These calculated values have been blurred a little, so none is exact

4H-silicon carbide, complex of a Cl atom occupying a C lattice site and an As atom occupying a Si lattice site | approximate HSE | pairing energy for As<sub>Si</sub>[+] + Cl<sub>C</sub>[-] ⇌ (As<sub>Si</sub>-Cl<sub>C</sub>)[0] (energy cost of separating the pair) 1.88 eV
zinc-blende boron nitride (space group F-43m), interstitial Fe diffusion, q = +2 | approximate HSE (remark: At the highest saddle the closed shell isn't the lowest electronic state) | 3D migration barrier 3.86 eV